Estimates, from a fitted model

For each compound: ML-estimated band gap [electronvolts]; ML-estimated melting temperature [K]; ML-estimated Vickers hardness H_V [GPa]; ML-estimated Young's modulus [gigapascals]
Ba₂NdVO₆: 3.09 2075 5.2 110
Re₃P₇: 0.61 1933 15 340
LiGaIr₄O₈: 1.94 1721 11 160
Sr2GaGeN: 0.66 1324 4.1 80
SnS₀.₉Se₁.₁: 1.55 920 1.7 49
BO₂ScSe: 2.79 1367 5.5 56
Zn₀.₈In₂.₂O₄: 3.06 2042 8 170
Cd₀.₄₇Hg₀.₅₃Se: 0.70 1176 0.63 42
Rb₂As₀.₁C₀.₉O₃: 4.56 1007 1.5 31
Sr₂CdB₂S₆: 3.19 1144 2.6 48
Gd₁.₅Sm₀.₅O₃ (P6₃/mmc): 5.12 2493 7.5 160
CsTb₀.₉₅Nd₀.₀₅S₂: 3.55 1862 2.2 67
Ga₀.₂₆In₀.₇₄As₀.₇Sb₀.₃: 0.35 1022 3.7 72
CaNi₂(AsO₄)₂: 3.80 1554 5.1 120
CsPt₀.₃Ge₀.₇Br₃: 1.95 757 1.0 20
CsSn₀.₃₁Ge₀.₆₉Br₃: 2.21 696 0.77 21